# Estimates from a network trained on simulations for real and hypothetical materials

EuOI (space group P4/nmm) by ML-r2SCAN meta-GGA -> largest atomic moment 6.2 μB
KC6OF5 (space group P-1) by ML-r2SCAN + spin-orbit coupling -> conduction spin splitting 0.0 meV
SnLu2O5 (space group P21/c) by ML-r2SCAN meta-GGA -> birefringence 0.042
Au4IrPd (space group C2/m) by ML-r2SCAN meta-GGA -> permittivity at 633 nm (ε2) 20.6
Y3InGe4Bi4O20 (space group R3) by ML-r2SCAN meta-GGA -> estimated least direct gap 3.85 eV
Hf2ZrNb (space group P4/mmm) by ML-r2SCAN meta-GGA -> interband ε2 (5 eV) 10.4
BeMgTe2 (space group P-4m2) by ML-r2SCAN+rVV10 and r2SCAN -> size of hydrostatic d 0.06 pC/N
In2YCsCl6 (space group R3) by ML-r2SCAN+rVV10 shifted to the HSE06 gap -> birefringence at long wavelengths 0.0200